Task: estimate the ML-r2SCAN+rVV10 result for C$_{17}$H$_{14}$CrO$_{3}$ (P-1, triclinic).
Answer: effective mass of electrons 10.4 m₀

Task: estimate the ML-r2SCAN+rVV10 result for TlSrI3 (Cmcm).
Answer: effective mass of electrons 0.59 m₀

Task: estimate the ML-DFT (r2SCAN) result for K$_{2}$LiBe$_{2}$F$_{7}$ (P-42$_{1}$m, tetragonal).
Answer: effective mass of electrons 0.63 m₀

Task: estimate the ML-r2SCAN+rVV10 result for C$_{2}$H$_{6}$As$_{3}$O$_{4}$PS (P-1, triclinic).
Answer: effective mass of electrons 1.47 m₀

Q: What does ML-DFT (r2SCAN) give for RbYbP$_{2}$O$_{7}$ (P2$_{1}$, monoclinic)?
A: The effective mass of electrons is 41 m₀.

Task: estimate the ML-r2SCAN+rVV10 result for C$_{3}$H$_{14}$F$_{2}$N$_{2}$O$_{13}$S$_{2}$U$_{2}$ (P2$_{1}$, monoclinic).
Answer: effective mass of electrons 47 m₀

Q: What does ML-DFT (r2SCAN) give for K$_{4}$P$_{2}$S$_{6}$·4H$_{2}$O (P2$_{1}$/c, monoclinic)?
A: The effective mass of electrons is 0.94 m₀.

Task: estimate the ML-r2SCAN+rVV10 result for Tl$_{2}$ZnBr$_{4}$ (P2$_{1}$/m, monoclinic).
Answer: effective mass of electrons 0.59 m₀

Q: What does ML-r2SCAN+rVV10 give for ReTeSCl4 (I-4)?
A: The effective mass of electrons is 9.5 m₀.

Q: What does ML-r2SCAN+rVV10 give for Rb3CeHo2Te6 (C2/m)?
A: The effective mass of electrons is 3.7 m₀.

Q: What does ML-r2SCAN, over all directions give for MgRb$_{2}$Te$_{2}$ (R-3m, rhombohedral)?
A: The effective mass of electrons is 0.265 m₀.

Q: What does ML-DFT (r2SCAN) give for Sr$_{16}$Al$_{24}$O$_{49}$Se$_{3}$ (F-43m, cubic)?
A: The effective mass of electrons is 0.46 m₀.

Q: What does ML-r2SCAN+rVV10 give for NaTlRb$_{2}$Br$_{6}$ (P-42$_{1}$m, tetragonal)?
A: The effective mass of electrons is 0.54 m₀.

Q: What does ML-r2SCAN+U give for Mn$_{2}$BeCdHgF$_{10}$ (P2$_{1}$, monoclinic)?
A: The effective mass of electrons is 0.64 m₀.

Q: What does ML-r2SCAN+rVV10 give for FrCsAgSbI$_{6}$ (P4/nmm, tetragonal)?
A: The effective mass of electrons is 0.230 m₀.

Task: estimate the ML-hybrid DFT (HSE06) result for Na2MnO2(SbO4) (C2/m).
Answer: effective mass of electrons 2.8 m₀

Task: estimate the ML-DFT (r2SCAN) result for Y$_{2}$Ti$_{3}$Ga$_{7}$B$_{8}$O$_{6}$F$_{34}$ (P2$_{1}$/c, monoclinic).
Answer: effective mass of electrons 12.4 m₀

Task: estimate the ML-r2SCAN+rVV10 result for K$_{2}$MgZn$_{2}$CdBr$_{10}$ (P23, cubic).
Answer: effective mass of electrons 0.40 m₀

Q: What does ML-r2SCAN+rVV10 give for C14H8Br6 (P-1)?
A: The effective mass of electrons is 2.8 m₀.

Q: What does ML-r2SCAN+rVV10 give for Ba$_{12}$SbP$_{6}$N (Fdd2, orthorhombic)?
A: The effective mass of electrons is 0.63 m₀.

Task: estimate the ML-r2SCAN+rVV10 result for Nb$_{2}$WMo$_{2}$O$_{14}$ (C2/c, monoclinic).
Answer: effective mass of electrons 0.92 m₀

Task: estimate the ML-HSE06 + SOC result for ScSiSe$_{3}$ (P-31m, trigonal).
Answer: effective mass of electrons 0.79 m₀

Q: What does ML-DFT (r2SCAN) give for Ca$_{8}$P$_{5}$H (C2, monoclinic)?
A: The effective mass of electrons is 2.15 m₀.

Task: estimate the ML-r2SCAN+rVV10, without spin-orbit coupling, over all directions result for Li$_{2}$Al$_{3}$AsS$_{4}$ (I-4m2, tetragonal).
Answer: effective mass of electrons 0.44 m₀